Q: What does ML-r2SCAN meta-GGA give for a dilute Sb solute in Ag [Fm-3m]?
A: The E_sol relative to the pure solute element is 0.23 eV.

Q: What does ML-r2SCAN+rVV10 with HSE06 band edges give for the hexagonal TaSi2(10-10)/cubic BeTe(100) contact, fit 2 (remark: this method failed a lab check)?
A: The n-type Schottky barrier height is 1.69 eV.

Task: estimate the ML-r2SCAN meta-GGA result for Ca8Sb [I4/mmm].
Answer: estimated band gap 0.00 eV

Q: What does ML-r2SCAN meta-GGA give for Sr6TiMo12O27 [Cmm2]?
A: The bulk modulus B is 135 GPa.

Q: What does an ML model of a learned potential give for amorphous Al52As34Sr14 oxynitride with 37% N?
A: The mass per unit volume is 3.72 g/cm³.

Q: What does ML-r2SCAN+rVV10 give for Ga5As4P [R3m]?
A: The heat of formation is -0.45 eV atom⁻¹.

Q: What does an ML model of a learned potential give for amorphous Mg57Nd35Si8 oxide?
A: The mass per unit volume is 4.50 g/cm³.

Task: estimate the ML-r2SCAN with HSE06 band edges result for H-terminated diamond(001) covered by TiTe (remark: this method failed a lab check).
Answer: n-type Schottky barrier height 4.89 eV

Q: What does ML-r2SCAN meta-GGA give for 59.4Ta2O5–29.2Sc2O3–11.3SiO2 glass (mol%) (remark: a learned potential made the glass)?
A: The static relative permittivity is 17.7.

Q: What does ML-HSE06 hybrid DFT give for Be5TeS4 [I-4]?
A: The estimated band gap is 3.52 eV.

Q: What does ML-r2SCAN meta-GGA give for Ta2TeS2 [P21/m]?
A: The modulus of elasticity in shear is 44.0 GPa.

Task: estimate the ML-r2SCAN meta-GGA result for YGe2N3 [Cmce].
Answer: estimated band gap 1.61 eV

Q: What does ML-HSE06 hybrid DFT give for NaCeTl7I4Br8 [P-1]?
A: The estimated band gap is 1.41 eV.

Q: What does ML-r2SCAN+rVV10 give for a cubic Ta(110)/orthorhombic ScGe2(010) stack (remark: this method failed a lab check)?
A: The work of separation per unit area is 4.63 J/m2.

Task: estimate the ML-r2SCAN meta-GGA result for amorphous Ge75Hf25 oxide (remark: a learned potential made the glass).
Answer: static relative permittivity 8.6

Task: estimate the ML-r2SCAN meta-GGA result for LaCo [Immm].
Answer: estimated band gap 0.00 eV